A fitted model's guesses (not first-principles results):

## rhombohedral InCdPO (R3m)
ML-r2SCAN meta-GGA results
maximum d_33 over all directions: 7.6 pC/N

## tetragonal NbTaLi₆S₈ (P4̄m2)
ML-r2SCAN+rVV10 and r2SCAN results
maximum d_33 over all directions: 3.1 pC/N

## monoclinic Ag₂GeS₃ (Cc)
ML-r2SCAN meta-GGA results
maximum d_33 over all directions: 11.5 pC/N

## CuTe (F-43m)
ML-r2SCAN+rVV10 and r2SCAN results
maximum d_33 over all directions: 9.8 pC/N

## SrB3O5(OH) (Pna21)
ML-r2SCAN meta-GGA results
maximum d_33 over all directions: 4.6 pC/N

## orthorhombic Zn₄MgTe₄S (Imm2)
ML-r2SCAN+rVV10 and r2SCAN results
maximum d_33 over all directions: 1.1 pC/N

## cubic La₄MnZnS₈ (F4̄3m)
ML-r2SCAN and HSE06 results
maximum d_33 over all directions: 6.0 pC/N

## tetragonal TiAlAgO₄ (I4̄)
ML-r2SCAN meta-GGA results
maximum d_33 over all directions: 5.5 pC/N